However they are worded, all statements below give machine-learned estimates of the named method's results, not calculations or measurements. Some random noise has been added.

If surrogate r2SCAN is used for interstitial Al at the V3Ge (relaxed from COD 1538974)/Si (110) interface (remark: an idealized interface), the resulting interface segregation energy (lowest-energy interface site minus semiconductor bulk site) is -2.53 eV.
The surrogate r2SCAN functional places the interface segregation energy (referenced to the dopant inside the semiconductor, negative if the best interface site attracts it) for a single Te atom replacing Ge at the PtGe2/Ge (001) interface (remark: an idealized interface) at about -2.6 eV.
System: Bi at a site normally held by Ge at the junction of Li (bcc) and Ge (001) (remark: an idealized interface); functional: surrogate r2SCAN; segregation energy (final minus initial energy as the dopant leaves the semiconductor interior for the best interface site): -1.32 eV.
The entry for the Cl_i defect at the boundary between Si (111) and a film of V3Pd (relaxed from COD 1523039) (remark: an idealized interface) records the surrogate r2SCAN interfacial dopant segregation energy as -3.6 eV.
Density functional theory with surrogate r2SCAN puts the interfacial dopant segregation energy for Sb on the Si sublattice at the interface that SiGe (001) forms with SrO (remark: an idealized interface; a learned potential made the glass) at -0.03 eV.
Evaluating the dopant segregation energy (positive if the dopant prefers the semiconductor interior to every interface site) for one Zr atom in an interstitial position where PtGe2 meets Si (110) (remark: an idealized interface) with surrogate r2SCAN gives -2.6 eV.
Method: surrogate r2SCAN; property: dopant segregation energy (best interface site relative to the semiconductor interior, negative if the interface is preferred); structure: the Na (bcc)/Si (110) heterointerface hosting N substituting for Si (remark: an idealized interface); value: -1.94 eV.
Based on surrogate r2SCAN, the best-site segregation energy (interface minus semiconductor interior) for one Mn atom in an interstitial position at the Si (111) face beneath a layer of YPb2 (remark: an idealized interface) is estimated at -1.0 eV.
If surrogate r2SCAN is used for Zr at an interstitial site in the interfacial region of RhGe (MnP type)/Ge (001) (remark: an idealized interface), the resulting bulk-to-interface segregation energy is about -3.3 eV.
